crystal; space group; theory; bulk modulus [GPa]
MoAu5P4; P21/m; ML-r2SCAN+rVV10; 121